Estimates, from a fitted model

For each compound: ML-estimated bandgap [electron-volts]; ML-estimated atomic volume [Å³]; ML-estimated formation enthalpy [eV/atom]; ML-estimated Debye temperature [K]
Cs0.99Rb0.01SnCl2Br is 2.36, 35.7, -1.54, 150
diphosphorus trisulfide (P$_{2}$S$_{3}$) is 3.11, 23.1, -0.25, 230
K$_{2}$Ni$_{2}$O$_{3}$ is 1.83, 16.93, -1.36, 290
B$_{2}$CuEuS$_{5}$ is 1.51, 17.76, -0.98, 300
As0.8P0.2I3 is 2.18, 40.3, -0.13, 110
Ba3Ga2WO9 is 3.50, 13.75, -2.78, 390
Mn$_{4}$Sb$_{3}$S$_{8}$F is 1.64, 21.1, -0.78, 250
Tl$_{2}$Te$_{0.9}$N$_{0.1}$Br$_{6}$ is 2.05, 32.9, -0.60, 110
GaAs$_{0.11}$Sb$_{0.89}$ is 0.64, 27.8, -0.23, 280
Mo0.05W0.95S1.44Se0.56 is 1.92, 18.44, -0.83, 260
Cs3GaS3 is 3.57, 34.8, -1.37, 150
BiFe$_{0.8}$Ni$_{0.2}$O$_{3}$ is 2.22, 13.02, -1.45, 310
K$_{2}$B$_{2}$MnS$_{5}$ is 2.89, 22.4, -1.02, 250
Ba$_{2}$IrRhO$_{6}$ is 0.32, 13.60, -1.91, 310
SbPSe$_{4}$ is 1.63, 27.1, -0.17, 160
AgBiMgTe$_{3}$ is 0.41, 29.5, -0.43, 170
Sc0.99Eu0.01VO4 is 3.52, 11.90, -3.08, 500
Cu$_{2}$As$_{4}$S$_{11}$ is 1.68, 22.1, -0.13, 230
KMnBi$_{0.08}$Sb$_{0.92}$ is 0.72, 29.6, -0.43, 200
Rb2Na4Te3 (C2/m) is 2.60, 35.2, -1.14, 170
Sr5Cd(Al2Se5)3 is 3.24, 26.8, -1.55, 230
MgBr0.06F1.94 is 11.29, 11.35, -3.84, 600
Rb$_{2}$Cd$_{3}$O$_{4}$ is 2.44, 17.97, -1.34, 240
AgBiBaSe3 is 0.98, 28.4, -0.96, 180
barium zirconium selenide (BaZrSe$_{3}$) is 1.08, 27.6, -1.89, 220
Ba$_{0.9}$Ag$_{0.1}$Fe$_{1.79}$Se$_{3}$ is 0.32, 25.3, -0.99, 190
Tb4AlSbS9 is 2.22, 21.9, -1.81, 280
Cd2LiTe4Ga is 1.85, 31.3, -0.61, 180
Sn0.6Ti0.4O2 is 3.44, 11.28, -2.47, 620
Sn$_{0.8}$Ge$_{0.2}$O is 1.62, 17.61, -1.48, 300
In$_{0.57}$Ga$_{0.43}$As is 0.72, 25.5, -0.33, 270
GdO$_{8}$S$_{2}$Ta is 4.37, 13.07, -2.40, 350